Estimated by a model fitted to DFT

{"formula": "Cu(110) [Fm-3m] grown on Ta₃AlC₂(0001) [P6₃/mmc]", "xc": "ML-r²SCAN+rVV10", "interface separation energy [J/m²]": 4}
{"formula": "Cd(0001) on IrO2(101) (rutile structure)", "xc": "ML-r²SCAN+rVV10", "remark": "this method has passed no lab check, and failed one on pairs that react", "work of interfacial separation per unit area [J/m²]": 1.7}
{"formula": "P63/mmc Dy(10-10) on I4/mmm ZrH2(101)", "xc": "ML-r²SCAN+rVV10", "interface separation energy [J/m²]": 2.1}
{"formula": "Cmce Ga(100) on P21 Te2O5(100)", "xc": "ML-r²SCAN+rVV10", "remark": "this method failed a lab check: work of separation", "interface separation energy [J/m²]": 2.4}
{"formula": "Fm-3m TiC(100) on Pnma Ir3Si4(100)", "xc": "ML-r²SCAN+rVV10", "interface separation energy [J/m²]": 3.2}
{"formula": "Ta(100) [Im-3m] grown on TaC(100) [Fm-3m]", "xc": "ML-r²SCAN+rVV10", "interface separation energy [J/m²]": 5.3}
{"formula": "Fm-3m InTe(100) on Fm-3m NdN(100)", "xc": "ML-r²SCAN+rVV10", "remark": "this method failed a lab check: work of separation", "interface separation energy [J/m²]": 0.9}
{"formula": "P63/mmc SrCuAs(11-20) on R-3m KSmS2(0001)", "xc": "ML-r²SCAN+rVV10", "interface separation energy [J/m²]": 0.6}
{"formula": "LaMg(110) [Pm-3m] grown on NbPd₃(001) [I4/mmm]", "xc": "ML-r²SCAN+rVV10", "interface separation energy [J/m²]": 2.9}
{"formula": "NbN(100) [Fm-3m] grown on HfO₂(001) [P4₂/nmc]", "xc": "ML-r²SCAN+rVV10", "remark": "this method failed a lab check: work of separation", "interface separation energy [J/m²]": 2.1}
{"formula": "Cu₃Al(021) [Pmmn] grown on Ti₂AlC(0001) [P6₃/mmc]", "xc": "ML-r²SCAN+rVV10", "interface separation energy [J/m²]": 4.1}
{"formula": "film of TiAl(101) on Ti-terminated 312 MAX-type Ti₃AlC₂(0001)", "xc": "ML-r²SCAN+rVV10", "remark": "this method has passed no lab check, and failed one on pairs that react", "work of interfacial separation per unit area [J/m²]": 3.9}
{"formula": "YN(100) [Fm-3m] grown on FeAs₂(001) [Pnnm]", "xc": "ML-r²SCAN+rVV10", "interface separation energy [J/m²]": 1.3}
{"formula": "Pt₂Ge₃(100) [Pnma] grown on Ni₃Se₂(01-12) [R32]", "xc": "ML-r²SCAN+rVV10", "interface separation energy [J/m²]": 1.7}
{"formula": "ThNi₂(10-11) [P6/mmm] grown on LiO(0001) [P6₃/mmc]", "xc": "ML-r²SCAN+rVV10", "remark": "this method failed a lab check: work of separation", "interface separation energy [J/m²]": 5.3}
{"formula": "Pmmn CuTe(001) on Fm-3m Rh(111)", "xc": "ML-r²SCAN+rVV10", "interface separation energy [J/m²]": 1.7}
{"formula": "NdMg₂(111) [Fd-3m] grown on PbI₂(0001) [P6₃mc]", "xc": "ML-r²SCAN+rVV10", "remark": "this method failed a lab check: work of separation", "interface separation energy [J/m²]": 0.9}
{"formula": "NiGe(101) [Pnma] grown on CsICl₂(01-12) [R-3m]", "xc": "ML-r²SCAN+rVV10", "remark": "this method failed a lab check: work of separation", "interface separation energy [J/m²]": 0.9}
{"formula": "Ti₂C(111) [Fd-3m] grown on La₂O₂S(0001) [P-3m1]", "xc": "ML-r²SCAN+rVV10", "remark": "this method failed a lab check: work of separation", "interface separation energy [J/m²]": 2.2}
{"formula": "Fm-3m Co(111) on Pmn21 Ag3PS4(010)", "xc": "ML-r²SCAN+rVV10", "remark": "this method failed a lab check: work of separation", "interface separation energy [J/m²]": 1.7}
{"formula": "Ir₃Si₄(100) [Pnma] grown on Fe₃Al₂Si₄(001) [Cmcm]", "xc": "ML-r²SCAN+rVV10", "interface separation energy [J/m²]": 4.2}
{"formula": "VB(010) [Cmcm] grown on BiTi₈O₇(010) [Cmmm]", "xc": "ML-r²SCAN+rVV10", "interface separation energy [J/m²]": 3.8}
{"formula": "Ru(0001) [P6₃/mmc] grown on B(11-20) [R-3m]", "xc": "ML-r²SCAN+rVV10", "remark": "this method failed a lab check: work of separation", "interface separation energy [J/m²]": 3.7}
{"formula": "HfW₂(100) [Fd-3m] grown on Cs₂S(100) [Pnma]", "xc": "ML-r²SCAN+rVV10", "remark": "this method failed a lab check: work of separation", "interface separation energy [J/m²]": 1.1}
{"formula": "film of Ir(111) on rock salt-type VC(001)", "xc": "ML-r²SCAN+rVV10", "remark": "this method has passed no lab check, and failed one on pairs that react", "work of interfacial separation per unit area [J/m²]": 3.1}
{"formula": "PrCd(110) [Pm-3m] grown on Nb₂Se(100) [C2/m]", "xc": "ML-r²SCAN+rVV10", "interface separation energy [J/m²]": 1.8}
{"formula": "YB₆(110) [Pm-3m] grown on CuTe(001) [Pmmn]", "xc": "ML-r²SCAN+rVV10", "interface separation energy [J/m²]": 0.9}
{"formula": "NbSe₃(001) [P2₁/m] grown on RbCl(100) [Fm-3m]", "xc": "ML-r²SCAN+rVV10", "remark": "this method failed a lab check: work of separation", "interface separation energy [J/m²]": 0.2}
{"formula": "Pt₂Si(101) [I4/mmm] grown on TaSi₂(0001) [P6₄22]", "xc": "ML-r²SCAN+rVV10", "interface separation energy [J/m²]": 3.5}
{"formula": "film of CuPd(110) on B-type pentoxide-type Nb₂O₅(110)", "xc": "ML-r²SCAN+rVV10", "remark": "this method failed a lab check: a work of adhesion's change between two substrates", "work of interfacial separation per unit area [J/m²]": 1.1}
{"formula": "Pd₁₆S₇(110) [I-43m] grown on AgI(110) [F-43m]", "xc": "ML-r²SCAN+rVV10", "remark": "this method failed a lab check: work of separation", "interface separation energy [J/m²]": 1.1}
{"formula": "Zr₂Se(110) [Pnnm] grown on Ta₃B₂(111) [P4/mbm]", "xc": "ML-r²SCAN+rVV10", "interface separation energy [J/m²]": 3.8}